CuAu (101) deposited on Li2SiO3 (100); ML-r2SCAN+rVV10 with HSE06 band edges; n-type SBH 3.9 eV
Ba2InSi (Amm2); ML-r2SCAN; bare plasma frequency ω_pl 1.8 eV